Surrogate-model predictions

Within ML-r2SCAN+rVV10, Cs$_{2}$ZrCl$_{6}$(100) [Fm-3m] on top of InBr(010) [Cmcm] is found to have a W$_{sep}$ of 0.14 J/m².

Within ML-r2SCAN+rVV10, Cr$_{3}$C(011) [Pnma] on top of Fe$_{4}$N(100) [Pm-3m] is found to have a W$_{sep}$ of 5.51 J/m².

Within ML-r2SCAN+rVV10, I41md NbAs(001) on P4132 Mo3Al2C(100) is found to have a W$_{sep}$ of 4.67 J/m².

Within ML-r2SCAN+rVV10, P21/m NbSe3(001) on Fd-3m YNi2(110) is found to have a W$_{sep}$ of 2.48 J/m².